Rough figures, taken from calculations and perturbed at random.

The short answer is that the approximate r2SCAN meta-GGA activation barrier for 3D migration (upper bound) for the As–vacancy pair moving on the N sublattice in hexagonal BN (P63/mmc, 1+ charge state) is about 4.7 eV.
At the approximate HSE06 hybrid DFT level, the binding energy (positive if bound) for C_O²⁻ + Y_Al⁰ → (C_O-Y_Al)²⁻ for the (C_O–Y_Al) defect complex in α-Al2O3 (remark: C_O–Y_Al(-2) has rearranged away from the named sites) is 0.60 eV.
Going by approximate r2SCAN meta-GGA, the energy for In-site substitution in the seventh InP atomic plane with respect to the main interfacial site for substitutional Al on the Ga or In site at the In0.5Ga0.5As/InP(001) heterointerface (1.43×10¹⁴ per cm²) should be about 0.1 eV.
Q: What is the approximate r²SCAN+rVV10 separation work for P4mm PbTiO3 (100) with a Fd-3m MgAl2O4 (100) overlayer? A: 2.33 J m-2.
For reference, the approximate HSE06 hybrid DFT binding energy (positive if bound) for neutral pair from neutral constituents for Au on Si's site next to interstitial C in diamond cubic Si (Fd-3m) (remark: Au_Si–C_i can rearrange into a lower defect) is 1.5 eV.
Note that the approximate HSE06 hybrid DFT metastable transition level ε(0/-) measured down from the CBM for the (C_O–Ti_Hf) defect complex in monoclinic HfO2 is 2.88 eV.
For a Σ5(310) grain boundary in Ir with Si for its tight atom, the approximate r²SCAN (Ansatz, relaxing) E_seg per defect is 0.02 eV.
With the approximate r²SCAN+rVV10 with HSE06 band edges functional, the conduction band lineup (top layer measured from the bottom layer) for WSeS on PtSe2 works out to 0.03 eV.
Approximate r²SCAN+rVV10 with HSE06 band edges predicts the hole Schottky barrier for P63/mcm Hf5Ge3(10-11) on Pnma BaCu2S2(001) (remark: this method failed a lab check: a barrier's change between two metals on one substrate) to be 0.4 eV.
For a film of HfTl on amorphous SiO2 (remark: a learned potential made the glass), the unrelaxed work of separation expected from approximate r2SCAN meta-GGA is 0.3 J m-2.
Approximate HSE06 hybrid DFT predicts the binding energy (positive if bound) for Hf_Si⁰ + N_O⁺ + 3 h⁺ → (Hf_Si-N_O)⁴⁺ for the (Hf_Si–N_O) defect complex in alpha-quartz SiO2 (P3221) (remark: the host may rearrange around Hf_Si–N_O(+4); Hf_Si–N_O(+4) may not be converged) to be 1.67 eV.
The predicted partitioning energy (bulk Si0.5Ge0.5 minus bulk Si) for Ga in place of Ge or Si at the interface of Si0.5Ge0.5 on Si(111) (1.95×10¹⁴ per cm²) (remark: the alloy is an ordered stand-in), using approximate r2SCAN meta-GGA, is -0.20 eV.
What does approximate HSE06 hybrid DFT give for the migration energy barrier E_m parallel to the (0 0 1) plane of interstitial Ta diffusion in hexagonal BN (P63/mmc, 2+ charge state, unpaired electrons: 3)? 1.5 eV.
Property: change in electron barrier height (ΔΦ_B,n); system: B for Si in plane 5 (site 1, with 4 Si as neighbours) at a contact of amorphous Ti0.50Si0.50 on Si, sample 3; approximate r²SCAN (VASP, relaxed) value: about 0.9 eV.
Checked the approximate HSE06 hybrid DFT binding energy (positive if bound) for neutral pair from neutral constituents for the (N_O–H_i) defect complex in alpha-Al2O3 (R-3c) and got about 5.4 eV.
The value we adopt for the approximate HSE06 hybrid DFT migration energy barrier E_m parallel to the (0 0 1) plane of interstitial P diffusion in hexagonal La2O3 (P-3m1, 5+ charge state) (remark: The lowest form's or the saddle's largest moves, in the smaller cell and then in HSE06, add up to over 0.8 Å, so HSE06's value is less sure) is about 2.3 eV.
